Surrogate-model predictions

tetragonal V₃S(110)/orthorhombic calcium bromide (010)
functional: estimated r2SCAN+rVV10
remark: this method failed a lab check: work of separation
work of separation per unit area: 0.76 J/m^2

P63/mmc Tc(0001) on Pm-3m FeNi3(111)
functional: estimated r2SCAN+rVV10
work of separation per unit area: 4.85 J/m^2

cubic sodium(111)/cubic Sr₃SnO(100)
functional: estimated r2SCAN+rVV10
work of separation per unit area: 0.79 J/m^2

monoclinic Co₂Al₉(001)/cubic lithium(110)
functional: estimated r2SCAN+rVV10
work of separation per unit area: 1.89 J/m^2

orthorhombic SrNbO₃(100)/tetragonal AlInP₂(112) [zincblende (110)]
functional: estimated r2SCAN+rVV10
remark: this method failed a lab check: work of separation
work of separation per unit area: 1.73 J/m^2

orthorhombic divanadium carbide (110)/cubic NiMnSb(110)
functional: estimated r2SCAN+rVV10
work of separation per unit area: 3.62 J/m^2

rhodium(001) coating on calcite-type magnesium carbonate (10−14)
functional: estimated r2SCAN+rVV10
remark: this method failed a lab check: a work of adhesion's change between two substrates
interface separation energy: 0.71 J/m^2

cubic trinickel silicide (100)/cubic terbium arsenide (100)
functional: estimated r2SCAN+rVV10
work of separation per unit area: 2.85 J/m^2

Cmcm ZrSi2(001) on Pm-3m TbMg(100)
functional: estimated r2SCAN+rVV10
work of separation per unit area: 2.75 J/m^2

hexagonal Ti₃Se₄(11-20)/cubic copper(110)
functional: estimated r2SCAN+rVV10
work of separation per unit area: 1.23 J/m^2

hexagonal indium nitride (11-20)/cubic gallium antimonide (110)
functional: estimated r2SCAN+rVV10
work of separation per unit area: 1.36 J/m^2

Fddd InOF(100) on I-42d CuGaSe2(110)
functional: estimated r2SCAN+rVV10
work of separation per unit area: 1.04 J/m^2

P4/mmm CuAu(110) on F-43m InSb(110)
functional: estimated r2SCAN+rVV10
remark: this method failed a lab check: work of separation
work of separation per unit area: 1.35 J/m^2

cubic Co₂FeSi(110)/monoclinic tricalcium tungstate (010)
functional: estimated r2SCAN+rVV10
remark: this method failed a lab check: work of separation
work of separation per unit area: 1.86 J/m^2

tetragonal tantalum tetratelluride (110)/orthorhombic hafnium monosilicide (001)
functional: estimated r2SCAN+rVV10
work of separation per unit area: 1.11 J/m^2

hexagonal cadmium(0001)/rhombohedral Pt₃Te₄(0001)
functional: estimated r2SCAN+rVV10
work of separation per unit area: 0.65 J/m^2